Estimates, from a fitted model

For each compound: ML-estimated room-temperature thermal conductivity [W/m·K]; ML-estimated θ_D [kelvin]
Ba0.76Sr0.24F2 3.15 298
Cu3NbS3.9O0.1 (space group P-43m) 3.66 288
Cu0.68Ag0.3InTe1.95S0.05 1.44 182
CsPb3F13 1.07 180
Os0.8Co0.2 (space group P63/mmc) 57 457
NbAg3Se4 0.99 159
Zn0.7Mg0.3Se 4.23 265
NbCoGe 7.4 468